Estimates for ideal, clean interfaces

ML-predicted r2SCAN+rVV10 run on V(100) on PdGe(011) finished: work of separation = 3.08 J m⁻²
ML-predicted r2SCAN+rVV10 run on V₆C₅(0001) on CaF₂(111) (remark: this method failed a lab check: work of separation) finished: work of separation = 0.8 J m⁻²
ML-predicted r2SCAN+rVV10 run on Pt₃Ge(101) on MgBr₂(0001) (remark: this method failed a lab check: work of separation) finished: work of separation = 0.36 J m⁻²
ML-predicted r2SCAN+rVV10 run on BaPd(010) on FeNi₃(100) finished: work of separation = 1.83 J m⁻²
ML-predicted r2SCAN+rVV10 run on TaO₂(100) on Ti₂O(101̄0) finished: work of separation = 4.64 J m⁻²
ML-predicted r2SCAN+rVV10 run on Fm-3m Pd(111) on Cmcm Sr3Sn2O7(100) (remark: this method failed a lab check: work of separation) finished: work of separation = 1.03 J m⁻²
ML-predicted r2SCAN+rVV10 run on P63/mmc Mg(10-11) on I-42d AgGaTe2(110) (remark: this method failed a lab check: work of separation) finished: work of separation = 0.96 J m⁻²
ML-predicted r2SCAN+rVV10 run on MgAu(110) on Pt₂B(0001) finished: work of separation = 3.05 J m⁻²